According to ML-r2SCAN, Fe9RuGa2 (space group No. 72) has a Drude plasma frequency of 3.85 eV.